Neural-network predictions for real and hypothetical materials (not first-principles results):

With ML-r2SCAN, we obtain for a v_Sn^{0} center in Sr2ZrSnO6 (space group Fm-3m) (Sn-rich conditions) an E_form of 10.95 eV. With ML-r2SCAN, we obtain for a neutral P vacancy in YHfNi2P2 (space group P63/mmc) (P-rich) an E_form of 4.30 eV. With ML-r2SCAN, we obtain for a neutral Se vacancy in KAsSe2 (space group R-3m) (Se-rich) an E_form of 1.59 eV. Calculations on a v_N^{0} center in AlTi4Si2N8 (space group P63mc) (N-rich conditions) with ML-r2SCAN yield an E_form of 3.36 eV. With ML-r2SCAN, we obtain for a v_N^{0} center in LaMoN3 (space group R3c) (N-rich conditions) an E_form of 1.30 eV. Calculations on a neutral S vacancy in Hg5Zn7S12 (space group C2) (S-rich) with ML-r2SCAN+rVV10 yield an E_form of 1.78 eV. Calculations on a v_Ag^{0} center in Y2AgTe (space group P63/m) (Ag-rich conditions) with ML-r2SCAN yield an E_form of 0.99 eV. With ML-r2SCAN, we obtain for a Va_V^{0} center in Mg2VN3 (space group Cmc21) (V-rich conditions) an E_form of 9.38 eV. Calculations on a v_Y^{0} center in La3YAu8 (space group R3m) (Y-rich conditions) with ML-r2SCAN yield an E_form of 2.08 eV. Calculations on a v_S^{0} center in K3CePu2S6 (space group C2/m) (S-rich conditions) with ML-r2SCAN+rVV10 yield an E_form of 4.82 eV. With ML-r2SCAN, we obtain for a v_Cu^{0} center in CuCoS2 (space group C2/m) (Cu-rich conditions) an E_form of 0.46 eV. With ML-r2SCAN, we obtain for a v_Rh^{0} center in NaRhO2 (space group R-3m) (Rh-rich conditions) an E_form of 2.33 eV.